Estimates, from a fitted model

# ML-estimated formation enthalpy [eV/atom]; ML-estimated bulk modulus [GPa]; ML-estimated Debye temperature θ_D [K]; ML-estimated mean atomic volume [Å³]; ML-estimated thermal conductivity [W/(m K)]
BiP | -0.02 44 180 25.9 7.7
SrZn(ClO₃)₄ [P1, #1] | -0.65 26 270 14.84 1.22
Zn3Se2In4S7 | -0.80 49 240 23.6 2.60
GaSi | -0.01 73 390 19.12 10.1
LaSn₂ [Fd3̄m, #227] | -0.71 55 220 28.7 11.8
TlAgSO | -0.49 29 140 20.9 0.77
Hf₄Zn | -0.14 110 250 20.8 16.4
Rb2PbBr6 | -1.31 13 120 34.8 0.448
TbBiO₃ | -2.53 90 290 15.25 1.43
LaBr6Cl3 | -1.18 11 120 34.3 0.61
TaSb | -0.24 140 300 20.5 10.1
AlTe₂ [P3̄m1, #164] | -0.46 25 180 30.9 3.57
Na₂Te₃H₈O₈ | -1.06 26 280 12.10 1.13
ErIO [P4/nmm, #129] | -2.99 41 200 23.4 3.04
LiAl₅O₈ | -3.36 150 760 10.03 6.6
Sn₀.₀₂₃Cr₂.₀₀₂S₂.₉₇Se₀.₀₃ | -0.89 75 400 16.79 3.12
Na₀.₇₁Co₀.₉Ni₀.₁O₂ | -1.46 80 400 11.36 5.6
CuH₃PO₅ | -1.55 43 430 9.58 2.91
TiAu₂S | -0.62 130 190 16.73 9.2
HClO4 | -0.26 12 240 12.62 2.03
Cs₂KGdCl₆ | -2.48 19 170 34.5 0.84
ZnBi₂O₄ | -1.36 57 240 15.52 1.60
Ag₂MoS₄ | -0.35 20 180 23.7 1.30
Rb₂TbBr₅ | -2.15 14 130 36.6 0.57
Eu₄Sb₂O₉ | -2.85 100 320 15.48 2.73
Nb5Al3 | -0.30 170 420 17.01 15.1
TiTe₂O₆ | -1.83 39 310 14.35 1.36
Ca₅Pt₂ [C2/c, #15] | -0.67 40 210 29.1 25.1
CuW₂Se₇ | -0.33 29 180 24.0 2.27
Sr₂TmSF₅ | -3.87 72 340 16.31 1.95
YScMn₄ | -0.17 90 360 16.63 4.10
Al₈Cu₅ [I4̄3m, #217] | -0.19 110 460 14.85 69